Estimated by a model fitted to DFT

| Crystal | Symmetry | Case | Theory | Result |
|---|---|---|---|---|
| bixbyite In2O3 | - | nearest-neighbor pair of a nickel atom at an interstitial site and lithium on the indium site | surrogate HSE06 | binding energy (positive if they attract) (Li_In(-2) + Ni_i(+2) → Li_In–Ni_i(0)) 3.03 eV |
| monoclinic HfO2 | - | As substituting for O as a nearest neighbour of interstitial H | ML-HSE06 | binding energy of the neutral pair 4.01 eV |
| 4H-silicon carbide | - | substitutional vanadium impurity at the silicon site complexed with a cobalt interstitial | estimated HSE06 | binding energy (positive if they attract) (between neutral defects) 1.85 eV |
| alpha-Ge | - | first-neighbour pair formed by B substituting for Ge and Zn at a site normally held by Ge | surrogate HSE06 | binding energy of the neutral pair -0.6 eV |
| diamond cubic Si | - | Cl interstitial in the first coordination shell of Cr at an interstitial site | estimated HSE06 | Fermi-level-dependent binding energy at mid-gap 0.43 eV |
| cuprite Cu2O | - | Re on Cu's site next to W on Cu's site | surrogate HSE06 | binding energy for E_F pinned at the valence band's top -0.83 eV |
| wurtzite GaN | - | tin on the gallium site paired with substitutional tantalum on the gallium sublattice | ML-predicted HSE06 | binding energy (positive if they attract) (Sn_Ga(+1) + Ta_Ga(+2) → Sn_Ga–Ta_Ga(+3)) -0.87 eV |
| wurtzite ZnO | P63mc | As in place of one Zn atom next to Cu at a Zn site | surrogate HSE06 | binding energy (Fermi level at the conduction band's bottom) 0.59 eV |
| zinc-blende InP | - | nearest-neighbor pair of an Y_In substitution and a Nb atom occupying an In site | ML-estimated HSE06 | binding energy for all-neutral constituents 0.06 eV |
| Hf0.5Zr0.5O2 in hafnia's polar orthorhombic form, with Hf and Zr in alternate (001) planes | - | Fe on Zr's site next to Y on Hf's site | surrogate HSE06 | binding energy associated with Fe_Zr(-4) + Y_Hf(-1) → Fe_Zr–Y_Hf(-5) -0.37 eV |
| zinc-blende SiGe | F-43m | C on Si's site next to vanadium (V, which isn't a vacancy) on Ge's site, an ordered alloy | ML-predicted HSE06 hybrid DFT | binding energy of the complex (positive = bound) for C(Si)^0 + vanadium(Ge)^+ → (C(Si)-vanadium(Ge))^+ 0.05 eV |
| zinc-blende GaP | - | nearest-neighbor pair of a hydrogen atom at an interstitial site and a Se_P substitution | ML-predicted HSE06 | binding energy (Fermi level at the valence band's top) -0.46 eV |
| wurtzite AlN | P63mc | Si substituting for Al beside Cl on the N site | ML-predicted HSE06 | binding energy for E_F pinned at mid-gap -1.43 eV |
| monoclinic ZrO2 | - | nearest-neighbor pair of a Ni_i interstitial and a K atom at an interstitial site | ML-estimated HSE06 | association energy for K_i(+1) + Ni_i(-1) → K_i–Ni_i(0) 0.44 eV |
| In0.5Ga0.5As, with In and Ga in alternate (001) planes (the real alloy is mostly random) | - | Zn on the In sublattice as a nearest neighbour of O occupying one As site | ML-predicted HSE06 | binding energy, neutral complex from neutral partners 1.1 eV |
| β-Si3N4 | P63/m | Ti on Si's site next to interstitial vanadium (V, which isn't a vacancy) | ML-hybrid DFT (HSE06) | association energy (Ti_Si^0 + vanadium_i^+2 ⇌ (Ti_Si–vanadium_i)^+2, energy cost of separating the pair) 0.32 eV |